Crystal & Space group & Theory & Colour CIELAB (L*) \\
\hline
Ga$_{2}$Pd$_{3}$Au$_{3}$ & Pmmm & ML-r²SCAN & 82.6 \\
Pr3Hf7Ni2Sn5Ru3 & C2 & ML-r²SCAN & 75.0 \\
Cr$_{3}$V$_{2}$Si$_{3}$ & P6$_{3}$/mcm & ML-r²SCAN & 78.3 \\
Sc$_{6}$MnSn$_{2}$ & Immm & ML-r²SCAN & 73.7 \\
ZrIrRu2 & Pnma & ML-r²SCAN & 82.8 \\
YAl$_{2}$P & P4/mmm & ML-r²SCAN & 81.8 \\
AuMg$_{6}$Zn$_{4}$ & P6/mmm & ML-r²SCAN & 92.6 \\
La2ZnSi3Ir7Ru9 & P-4m2 & ML-r²SCAN & 82.2 \\
LaHfScIr$_{2}$ & I-4m2 & ML-r²SCAN & 75.4 \\
PdMgAuBi & F-43m & ML-r²SCAN & 83.2 \\
SrCuBi & P6$_{3}$/mmc & ML-r2SCAN+rVV10 & 80.3 \\
Tb$_{3}$Ti$_{2}$Mn$_{6}$Pd & Cmcm & ML-r²SCAN & 77.0 \\
Ca$_{2}$Pd$_{6}$SiAs & C2/m & ML-r²SCAN & 77.1 \\
CuAg$_{6}$Au$_{5}$ & Immm & ML-r²SCAN & 92.1 \\
Ca$_{2}$Sc$_{2}$Zn$_{5}$In$_{5}$Pd$_{8}$ & I-4 & ML-r²SCAN & 81.2 \\
BaZn$_{2}$Pd & Cmcm & ML-r²SCAN & 80.8 \\
YScSn$_{2}$ & Pmc2$_{1}$ & ML-r²SCAN & 73.6 \\
Ca$_{3}$Y$_{5}$Ag$_{2}$Au$_{3}$ & Pba2 & ML-r²SCAN & 80.4 \\
PdAuZnAl & P4mm & ML-r²SCAN & 81.8 \\
Y4Mg3In & Im-3m & ML-r²SCAN & 78.4 \\
La$_{2}$Sc$_{3}$Nb$_{9}$Si$_{10}$ & P4/mbm & ML-r²SCAN & 76.3 \\
Yb$_{3}$ZrScSn$_{3}$Pd$_{9}$ & P-62m & ML-r²SCAN & 76.6 \\
Mg3Ag7Ga2 & I4/mmm & ML-r²SCAN & 85.4 \\
ZrVON & P4/nmm & ML-r²SCAN & 73.8 \\
Sr$_{3}$Zn$_{4}$Sn$_{4}$ & Immm & ML-r²SCAN & 78.1 \\
KPd$_{2}$Cu$_{3}$ & P6/mmm & ML-r²SCAN & 77.1 \\
Nb$_{8}$SiB & Pmma & ML-r²SCAN & 81.3 \\
Zr3Sc2Ti8C4Se6 & P3 & ML-r²SCAN & 70.9 \\
Mg$_{4}$Zn$_{4}$SiSn$_{2}$GeAu$_{4}$ & P4/mmm & ML-r²SCAN & 84.4 \\
LaAlGaSn & Pmmm & ML-r²SCAN & 86.6 \\
Sr$_{3}$La$_{2}$Sn$_{3}$IrAu$_{2}$ & Cmmm & ML-r²SCAN & 73.7 \\
La$_{2}$Ni$_{4}$AgSb$_{3}$ & P-4m2 & ML-r²SCAN & 72.8 \\